Output of a DFT surrogate for materials that may not exist (not simulated directly).

ML-r2SCAN+rVV10 with HSE06 band edges gives the pyrite-type CuS2 (100)/rhombohedral CaCO3 (0001) contact (remark: this method failed a lab check) an electron barrier of 5.0 eV.
ML-r²SCAN predicts that orthorhombic K2Ba2Ge6Ir6Rh [Pnma] has a bulk modulus of 55 GPa.
ML-r2SCAN+rVV10 gives monoclinic Y6AsSe5 [C2/m] a formation energy of -2.0 eV per atom.
ML-r2SCAN+rVV10 with HSE06 band edges gives the Pt (111)/KTaO3 (110) interface an electron barrier of 0.3 eV.
ML-r²SCAN predicts that the (031) surface of LaTa2BAs [Pmm2] has a surface energy of 1.7 J/m².
ML-r²SCAN gives a neutral Ni monovacancy in monoclinic Pt3Ni5W4 [P2] (Ni-rich) a formation energy of 1.8 eV.
ML-r2SCAN with HSE06 band edges predicts that the Ta2B/SiGe (001) interface (remark: this method failed a lab check) has an electron barrier of 0.6 eV.
ML-r²SCAN predicts that amorphous SiO2/HfO2 with an oxide layer of 75% Ti and 25% La (remark: a learned potential made the glass; this method failed a lab check; the HfO2 is largely crystalline) has a threshold shift of -0.22 V.
ML-r2SCAN with HSE06's shift gives amorphous Mg33Al31W21Si15 oxide (remark: a learned potential made the glass; this method failed a lab check) a predicted Tauc gap of 4.6 eV.
ML-r2SCAN+rVV10 with HSE06 band edges predicts that the hexagonal PtSn (10-10)/Hg2ZrO4 (010) [Imma] [spinel (110)] contact (remark: this method failed a lab check) has an electron barrier of -0.1 eV.
ML-r2SCAN+rVV10 predicts that a (01-18)-oriented rhombohedral BiAgCu12Ga3Te16 surface [R3m] has a work function of 5.1 eV.
ML-r²SCAN gives Sc3Ni4B4C3 [I4/mmm] a resistivity at 300 K of 32 μΩ cm.
ML-r²SCAN gives Fe3Mg/ZrO2 (remark: a learned potential made the glass; this method failed a lab check) an effective work function of 3.6 eV.
ML-r2SCAN+rVV10 gives monoclinic Ca6AsSb2Cl3 [C2/m] a formation energy of -1.8 eV per atom.
ML-r²SCAN predicts that YRhSn4 [I4/mcm] has a plasma frequency of 3.1 eV.
ML-r²SCAN gives crystalline Sc3MoC4/HfSiO4 (remark: a learned potential made the glass) a unrelaxed work of separation of 2.8 J/m².
ML-r2SCAN+rVV10 predicts that amorphous Ta86Lu14 oxide (remark: a learned potential made the glass) has a Young's modulus of 92 GPa.
ML-r²SCAN gives monoclinic Pd2CdCaBa [Pm] a shear modulus of 18 GPa.
ML-r2SCAN+rVV10 with HSE06 band edges predicts that the α-MoGe2 (101)/cubic RuS2 (100) contact (remark: this method failed a lab check) has an electron barrier of 0.2 eV.
ML-r²SCAN predicts that a (01-12)-oriented rhombohedral GaF3 surface [R-3c] has an ionization potential of 10.1 eV.
ML-r2SCAN+rVV10 predicts that monolayer PdSe2 on Ta(111) has a unrelaxed work of separation of 6.6 J/m².
an ML model of a learned potential predicts that amorphous As75Ta19Ti6 oxynitride with 22% N has a density of 4.8 g/cm³.
ML-r²SCAN gives rhombohedral TcV3O6 [R3] a hole mass of 4 m_e.
an ML model of a dielectric-dependent hybrid + SOC predicts that the β-Al1.25In0.5Ga0.25O3–β-AlIn0.25Ga0.75O3 heterointerface on β-Al0.25Ga1.75O3(001) (remark: this method failed a lab check) has an electron barrier from the first layer into the second of 0.1 eV.